Machine-learning estimates, not calculations

We ran ML-predicted HSE06 on P on O's site next to interstitial H in ferroelectric orthorhombic HfO2 and found that its binding energy for P_O(-1) + H_i(-1) → P_O–H_i(-2) is 0.28 eV.